Machine-learning estimates (not calculations)

formula; space group; theory; ω_p [eV]
AsBa₃Ge; P2₁/m, #11; ML-r2SCAN+rVV10; 1.09